# Learned estimates of DFT results for real and hypothetical materials (not calculations)

## orthorhombic CaMo2O4 (space group Pnma), Mo–Ca antisite pair, charge: 0
ML-r²SCAN results
site-exchange energy for two neighboring atoms: 2.8 eV

## SrTiSi3O9 (space group P-6c2), Si and Ti on each other's sites, charge: 0
ML-r²SCAN results
site-exchange energy for two neighboring atoms: 1.4 eV

## orthorhombic Ti6ZnIn5 (space group Cmmm), In–Zn antisite pair, charge: 0
ML-r²SCAN results
site-exchange energy for two neighboring atoms: 0.2 eV

## KCaWReO8 (space group I-4), K and W on each other's sites, charge: 0
ML-r²SCAN results
site-exchange energy for two neighboring atoms: 6.1 eV

## orthorhombic Sc7SnS5 (space group Cmcm), Sc–Sn antisite pair, charge: 0
ML-r²SCAN results
site-exchange energy for two neighboring atoms: 4.1 eV

## Zr4AlC2Sb (space group Imm2), Sb and Al on each other's sites, charge: 0
ML-r²SCAN results
site-exchange energy for two neighboring atoms: 0.8 eV

## cubic gadolinium stannate (space group Fd-3m), Gd–Sn antisite pair, charge: 0
ML-r²SCAN results
site-exchange energy for two neighboring atoms: 3.1 eV

## orthorhombic Ba4Sb4S11 (space group Pnnm), Sb–Ba antisite pair, charge: 0
ML-r2SCAN+rVV10 results
site-exchange energy for two neighboring atoms: 1.3 eV

## tetragonal Ca5Pt4Au (space group P4/mmm), Pt–Au antisite pair, charge: 0
ML-r²SCAN results
site-exchange energy for two neighboring atoms: 0.0 eV

## monoclinic SrLa2TeO7 (space group P21/c), Te–La antisite pair, charge: 0
ML-r²SCAN results
site-exchange energy for two neighboring atoms: 2.6 eV

## orthorhombic K3Pd2O4 (space group Cmcm), K–Pd antisite pair, charge: 0
ML-r²SCAN results
site-exchange energy for two neighboring atoms: 2.6 eV

## trigonal Ti2Al3 (space group P-3m1), Al–Ti antisite pair, charge: 0
ML-r²SCAN results
site-exchange energy for two neighboring atoms: 1.2 eV